Surrogate-model predictions for possibly hypothetical materials (not calculations):

According to ML-HSE06 + spin-orbit coupling, Cd₀.₄₃₇₅Zn₀.₅₆₂₅Se/Hg₀.₅Zn₀.₃₁₂₅Cd₀.₀₆₂₅Mg₀.₁₂₅S on InP(001) (remark: this method failed a lab check) has a valence band offset Ev(Zn₀.₅₆₂₅Cd₀.₄₃₇₅Se) − Ev(Hg₀.₅Zn₀.₃₁₂₅Cd₀.₀₆₂₅Mg₀.₁₂₅S) of 0.2 eV.